# Neural-network predictions for possibly hypothetical materials (not calculations)

- B3 AlSb (110)/monoclinic HfTe3 (001) stack: ML-r²SCAN+rVV10 (remark: this method failed a lab check) work of separation W_sep 0.3 J/m^2
- Y2Fe2IrRhO9 (space group P-3c1), neutral Fe vacancy, Fe-rich: ML-r²SCAN E_form 3.3 eV
- film of NiSi2 on AlGaAs2 (110): ML-r²SCAN specific interfacial energy 1.0 J/m^2
- Si63N37 glass (2.482 g/cc): ML-r²SCAN+rVV10 (remark: a learned potential made the glass) ΔE_form -0.5 eV per atom
- YGa on O-terminated diamond(001): ML-r²SCAN with HSE06 band edges (remark: this method failed a lab check) electron injection barrier 3.9 eV
- Na2Ca3AmBe3RhO12 (space group R-3c, #167): ML-r²SCAN electron effective mass m* 16 m_0
- glassy Co44Fe27Nb13B16: ML-r²SCAN (remark: a learned potential made the glass) ΔE_form 0.0 eV per atom
- film of a-Al0.6La0.4O0.91N0.39 on Si: ML-r²SCAN with hybrid band edges (remark: a learned potential made the glass; this method failed a lab check) conduction band offset (Al0.6La0.4O0.91N0.39 relative to Si) 1.4 eV
- CuAuSb2 (space group Amm2, #38): ML-PBEsol intrinsic resistivity at 300 K 17 μΩ cm
- K5S5Cl (space group P21/m, #11): ML-r²SCAN static dielectric constant κ 6.1
- amorphous Hf85W9Al6 oxynitride with 50% N: ML-r²SCAN+rVV10 (remark: a learned potential made the glass) density 9.6 g cm⁻³
- trigonal Ag2F (01-11)/hexagonal MoTe2 (0001) stack: ML-r²SCAN+rVV10 (remark: this method failed a lab check) work of separation W_sep 0.6 J/m^2
- YF3 (space group Pnma, #62), Y interstitial (Y_i): ML-HSE06 (remark: further charges may be stable) (+/0) CTL above the VBM 8.4 eV
- La2ErGaO6 (space group P21/c, #14): ML-r²SCAN static dielectric constant κ 27
- Ca15PoS14 (space group Immm, #71): ML-r²SCAN mean linear CTE at 300 K 14 10⁻⁶/K
- LiUO3 (space group R3c, #161): ML-r²SCAN+U electron effective mass m* 4 m_0